Approximate values from a learned model for known or invented materials (not first-principles results).

Cd₂Cu₃Pt (Fddd, no. 70) by ML-DFT (r2SCAN) => states at the Fermi level 0.300 per eV per atom
LaSi₂Zr (P3̄m1, no. 164) by ML-DFT (r2SCAN) => states at the Fermi level 0.459 per eV per atom
B₄Ru₅Zr₂ (Fmmm, no. 69) by ML-DFT (r2SCAN) => states at the Fermi level 0.568 per eV per atom
Al₂RhRu₅Sc₂ (P4/mbm, no. 127) by ML-DFT (r2SCAN) => states at the Fermi level 0.77 per eV per atom
AgPt₂Y₂ (P4/mbm, no. 127) by ML-DFT (r2SCAN) => states at the Fermi level 0.578 per eV per atom
Gd₃SiV₃ (C2/m, no. 12) by ML-DFT (r2SCAN) => states at the Fermi level 0.75 per eV per atom
Ba₃Ca₃Pd₅Zn (Cmmm, no. 65) by ML-DFT (r2SCAN) => states at the Fermi level 0.359 per eV per atom
Nb₄Zn₃ (R3̄m, no. 166) by ML-DFT (r2SCAN) => states at the Fermi level 0.524 per eV per atom
Ca₅Er₄In₁₅La₆ (P1̄, no. 2) by ML-DFT (r2SCAN) => states at the Fermi level 0.532 per eV per atom
Mg₈Sr₃Zn₃ (R32, no. 155) by ML-DFT (r2SCAN) => states at the Fermi level 0.557 per eV per atom
Pu2Pt2In (P4/mbm) by ML-DFT (r2SCAN) => states at the Fermi level 1.11 per eV per atom
Ni6Ge2In (P-62m) by ML-DFT (r2SCAN) => states at the Fermi level 0.446 per eV per atom